In2WO6 (P321), In and W on each other's sites, charge: 0
functional: ML-DFT-r2SCAN
swap energy ΔE_swap for two nearby atoms: 2.24 eV

Ca₄Nb₂O₉ (No. 14), Ca–Nb antisite pair, charge: 0
functional: ML-DFT-r2SCAN
swap energy ΔE_swap for two nearby atoms: 2.10 eV

Cu₃NbSe₄ (No. 215), Cu–Nb antisite pair, charge: 0
functional: ML-DFT-r2SCAN
swap energy ΔE_swap for two nearby atoms: 3.04 eV

SbGeTe (No. 129), Ge–Te antisite pair, charge: 0
functional: ML-r²SCAN+rVV10
swap energy ΔE_swap for two nearby atoms: 0.81 eV